Properties predicted by machine learning (not first-principles results)

ML-r²SCAN gives orthorhombic Co8PdRuS16 (Amm2) (remark: without LO-TO splitting) a highest phonon wavenumber at q = 0 (without LO–TO splitting) of 422 cm⁻¹. ML-r²SCAN predicts that NdScO3 (C2/c) (remark: without LO-TO splitting) has a highest phonon wavenumber at q = 0 (without LO–TO splitting) of 684 cm⁻¹. ML-r²SCAN gives tetragonal Ca2Pd6Sb (I41md) (remark: without LO-TO splitting) a highest phonon wavenumber at q = 0 (without LO–TO splitting) of 247 cm⁻¹. ML-r2SCANh gives orthorhombic Cs3KRe2N6 (Aem2) (remark: without LO-TO splitting) a highest phonon wavenumber at q = 0 (without LO–TO splitting) of 1103 cm⁻¹.